ZnSiAs2 in I-42d, temperature: 300; ML-r²SCAN+rVV10; isotope-pure κph at T = 300 K, averaged over directions (BTE, r2SCAN): 24.4 W/mK
amorphous Hf71Sr29 oxynitride with 6% N; ML-r²SCAN+rVV10 (remark: a learned potential made the glass); mass density: 7.91 g/cm^3